Values estimated by a neural network for possibly hypothetical materials (not first-principles results):

With ML-r²SCAN+U, we obtain for TiFePb₄O₈ (P2₁/m) an estimated bandgap of 1.7 eV.

Calculations on Al₄Sn₃Si₃Br (Pmm2) with ML-r2SCAN yield an estimated bandgap of 0.0 eV.

Calculations on LaMgPd₄Zn₂ (R3̄m) with ML-r2SCAN yield an estimated bandgap of 0.0 eV.

With ML-r2SCAN, we obtain for SrPrNdO₄ (P2₁) (remark: 4f levels left out) an estimated bandgap of 4.2 eV.